Predictions of a model fitted to DFT for real and hypothetical materials (not calculations).

At the ML-r2SCAN+rVV10 level, the (112̄4) face of CuRbS (P6₃/mmc, #194) shows a specific surface energy of 0.46 J m-2.

According to ML-HSE06 + SOC, an AlAs₀.₃₇₅Sb₀.₆₂₅/In₀.₃₇₅Ga₀.₆₂₅As₀.₈₇₅P₀.₁₂₅ heterostructure on a (001) InP substrate (remark: this method failed a lab check) has a valence band offset of AlAs₀.₃₇₅Sb₀.₆₂₅ with respect to In₀.₃₇₅Ga₀.₆₂₅As₀.₈₇₅P₀.₁₂₅ of 0.09 eV.

At the ML-r2SCAN, quasi-harmonic to first order level, K8NaAg7O8 (P1) shows a mean linear thermal expansion coefficient at 300 K from r2SCAN of 20.6 ×10⁻⁶ K⁻¹.

According to ML-DFT-r2SCAN, KGdP4O12 (P21) has a bulk modulus B of 47.7 GPa.